Estimated by a model fitted to DFT

formula, space group, case, functional, result
monoclinic Ga2O3, -, zinc incorporated on the gallium sublattice next to a vanadium interstitial, estimated hybrid DFT (HSE06), binding energy for (Zn_{Ga}–vanadium_{i})^{+2} from Zn_{Ga}^{-1} + vanadium_{i}^{+3} (isolated defects minus complex) 1.75 eV
4H-SiC, -, N_C substitutional defect in the first coordination shell of one Mo atom in place of a host Si atom, surrogate HSE06, binding energy of the complex formed via Mo_Si(+1) + N_C(+1) → Mo_Si–N_C(+2) -0.2 eV
α-quartz SiO2, P3221, Y_Si-Zn_Si pair, ML-HSE06, "complex binding energy, Y_Si(+1) + Zn_Si(0) → Y_Si–Zn_Si(+1) 2.31 eV"
cubic BAs, F-43m, V_As-Na_i pair, ML-estimated HSE06, binding energy for all-neutral constituents 2.43 eV
rutile TiO2, -, Al_Ti-P_O complex, ML-HSE06, binding energy (positive if they attract) (between neutral defects) 2.33 eV
monoclinic ZrO2, P21/c, Co_i defect and a single Si atom replacing Zr on neighbouring sites, estimated HSE06, reaction energy gain for Si_Zr(0) + Co_i(0) → Si_Zr–Co_i(0) 1.03 eV
wurtzite AlN, -, As on N's site next to interstitial Li, estimated HSE06, binding energy (positive if they attract) (As_N(0) + Li_i(+1) → As_N–Li_i(+1)) 0.23 eV
bulk hexagonal BN, -, Ca on B's site next to interstitial H, estimated HSE06, binding energy (positive if they attract) (Ca_B(-1) + H_i(-1) → Ca_B–H_i(-2)) -0.3 eV
"Hf0.5Zr0.5O2 in hafnia's polar orthorhombic form, with Hf and Zr in alternate (001) planes", -, Ti_Zr substitution next to interstitial Cu, surrogate HSE06, binding energy (positive if they attract) (Fermi level at the conduction band's bottom) 0.19 eV
β-Si3N4, P63/m, nearest-neighbour pair of one Zn atom in place of a host Si atom and a single Re atom replacing Si, surrogate HSE06, energy gain upon Re_Si(+2) + Zn_Si(-1) → Re_Si–Zn_Si(+1) 1.51 eV
diamond-cubic Ge, Fd-3m, Cl on Ge's site next to Ga on Ge's site, ML-HSE06, "complex binding energy, Cl_Ge(+2) + Ga_Ge(-1) → Cl_Ge–Ga_Ge(+1) 1.2 eV"
polar orthorhombic HfO2, -, Lu occupying one Hf site paired with C substituting for Hf at nearest-neighbour distance, ML-predicted HSE06, binding energy at E_F = the host's own trapped hole's level 0.69 eV
zircon-type ZrSiO4, -, Cl-on-O substitution directly beside S occupying one O site, ML-predicted HSE06, binding energy at E_F = the valence band's top -0.79 eV
rutile GeO2, -, As occupying one Ge site with the Fe_i defect as its nearest neighbour, ML-predicted HSE06, binding energy at E_F = mid-gap -0.36 eV
α-Al2O3, -, nearest-neighbour configuration of Sc on the Al sublattice and Ga at a site normally held by Al, ML-estimated HSE06, complex binding energy with E_F at the valence band's top -0.08 eV
Si2N2O, Cmc21, Ta_Si substitutional defect directly beside one S atom in place of a host N atom, ML-predicted HSE06, stabilization energy of the pair in S_N(+1) + Ta_Si(0) → S_N–Ta_Si(+1) 0.56 eV
wurtzite ZnO, P63mc, first-neighbour pair formed by Ga on the Zn sublattice and one Sn atom in place of a host Zn atom, ML-estimated HSE06, binding energy (Fermi level at the conduction band's bottom) -0.05 eV
zinc-blende GaAs, -, single As atom replacing Ga and the Be-on-Ga substitution side by side, estimated HSE06, reaction energy gain for As_Ga(+1) + Be_Ga(-1) → As_Ga–Be_Ga(0) 0.3 eV
rhombohedral LaAlO3, -, Mg_La-Na_La pair, surrogate HSE06, binding energy (positive if they attract) (between neutral defects) 0.9 eV
periclase (MgO), -, Al on Mg's site next to interstitial Fe, ML-HSE06, binding energy (Fermi level at the conduction band's bottom) 0.43 eV
C, Fd-3m, first-neighbour pair formed by the Bi-on-C substitution and the Ni_i defect, surrogate HSE06, binding energy for E_F pinned at the conduction band's bottom 1.23 eV
cubic Sc2O3, Ia-3, single S atom replacing O in the first coordination shell of Cl occupying one O site, ML-HSE06, binding energy for Cl_O(-1) + S_O(0) → Cl_O–S_O(-1) 0.45 eV
diamond cubic Si, Fd-3m, 1NN complex of Bi substituting for Si with an interstitial Be atom, ML-estimated HSE06, reaction energy gain for Bi_Si(+1) + Be_i(0) → Bi_Si–Be_i(+1) 0.5 eV
fluorite CaF2, -, complex of P on the F site and a Ni atom at an interstitial site, surrogate HSE06, fixed-charge binding energy (q = +1) 1.67 eV
bixbyite Y2O3, -, Si on Y's site next to Ti on Y's site, ML-estimated HSE06, binding energy (positive if they attract) (Si_Y(-1) + Ti_Y(0) → Si_Y–Ti_Y(-1)) 0.58 eV
zinc-blende AlAs, -, La_Al-Sn_Al complex, ML-estimated HSE06, binding energy (positive if they attract) (between neutral defects) -0.01 eV
wurtzite GaN, -, Hf_Ga-Sn_Ga complex, ML-predicted HSE06, binding energy (attraction positive) for Hf_Ga(+1) + Sn_Ga(+1) + e⁻ → Hf_Ga–Sn_Ga(+1) -0.33 eV
zinc-blende CdTe, F-43m, nearest-neighbor pair of a W_Cd substitution and a Sc_Cd substitution, estimated HSE06, E_B (neutral) 0.12 eV
zinc-blende GaSb, -, one Mo atom in place of a host Ga atom immediately neighbouring a vacancy on the Sb sublattice, surrogate HSE06, energy released by the reaction Mo_Ga(0) + v_Sb(-1) → Mo_Ga–v_Sb(-1) 0.97 eV
bulk 2H-WSe2, -, nearest-neighbour configuration of C at an interstitial site and one H atom in an interstitial position, estimated HSE06, defect-pair binding energy for C_i(0) + H_i(+1) → C_i–H_i(+1) 1.27 eV
2H-MoS2, P63/mmc, first-neighbour pair formed by the P-on-S substitution and substitutional Ca on the Mo site, estimated HSE06, pair binding energy (Ca_Mo(-1) + P_S(-1) → Ca_Mo–P_S(-2)) -0.03 eV
zinc-blende SiGe, -, "B on the Ge sublattice next to a single Cu interstitial, an ordered alloy", ML-HSE06, complex binding energy for total charge 0 0.5 eV